Surrogate-model predictions

Task: estimate the ML-estimated r2SCAN result for Ta_Si + V_Si complex carrying total charge 0 in SiC in P63mc (4H).
Answer: hopping barrier for long-range diffusion 4.97 eV

Q: What does estimated r2SCAN give for diffusing Ar interstitials carrying total charge 0 in wurtzite AlN?
A: The migration enthalpy is 1.02 eV.

Task: estimate the ML-predicted r2SCAN result for the Ar interstitial in charge state 0 in CdTe (zinc-blende).
Answer: activation energy for migration 0.75 eV

Q: What does estimated HSE06 give for mobile interstitial Li in charge state +1 in zinc-blende ZnS?
A: The migration barrier is 0.62 eV.